Neural-network predictions:

Compound & Space group & Method & F_vib(600 K) [meV/atom] \\
\hline
W2MnKO8 & #2 & ML-r2SCAN & -57 \\